Machine-learning estimates for materials that may not exist (not calculations):

Compound; Symmetry; Case; Method; Remark; Result
K2O2Ra2S4U; P-1, triclinic; -; ML-HSE; -; estimated bandgap 2.6 eV
a-Zr58Ti23Ni19 (at.%); -; -; ML-r²SCAN; "a learned potential made the glass; the modulus is about 15% above a fully relaxed glass's"; modulus of elasticity 72 GPa
β-AlGa0.75In0.25O3–β-Ga2O3 heterointerface (substrate: β-Al1.25Ga0.75O3(−201)); -; -; an ML model of a dielectric-dependent hybrid with spin–orbit coupling; this method failed a lab check; valence band lineup (β-AlIn0.25Ga0.75O3 measured from β-Ga2O3) 0.0 eV
HfK2O3; Cc, monoclinic; (010)-oriented surface; ML-r²SCAN; -; surface energy 0.6 J m-2